Estimates, from a fitted model

Columns: ML-estimated atomic volume [Å³]; ML-estimated enthalpy of formation [eV/atom]
K4NiAs2S8 | 26.1 -0.81
In₂TbSb₃ | 28.3 -0.51
Ti$_{1.4}$Ho$_{0.6}$Co | 17.13 -0.25
KMnS$_2$ | 24.1 -1.09
SH5C5BrNO4 | 11.98 -0.40
K6S2ClO8F | 18.18 -2.20
YW$_{0.3}$Mo$_{0.7}$B$_4$ | 10.51 -0.67
KScC4O4 | 13.91 -1.51
K$_2$H$_2$C$_3$Se$_2$O$_7$F$_6$ | 13.75 -1.55
CuH$_4$NCl$_3$ | 13.56 -0.64
Na$_3$Co$_2$BiO$_6$ | 11.58 -1.53
SrFeP$_2$SbO$_7$ | 14.12 -2.37
RbCuCoF$_6$ | 14.28 -2.32
GdSB4 | 11.16 -0.88
Yb$_2$Co$_{17}$ | 12.75 -0.09
BaCd$_4$ | 27.2 -0.26
Nd2CoMnO5 | 12.58 -2.81
Gd$_3$Si$_7$Ag$_2$ | 18.97 -0.49
SrP$_2$C$_6$H$_2$O$_6$ [No. 15] | 12.32 -1.17
Cs$_4$CdAs$_2$ | 45.9 -0.52
In$_3$CrO$_6$ [No. 148] | 11.87 -2.04
Mg$_3$BH$_3$C$_3$F$_3$ | 10.53 -1.41
SrNd$_2$Mn$_2$O$_7$ | 12.64 -3.02
Co$_7$Se$_8$ | 15.82 -0.33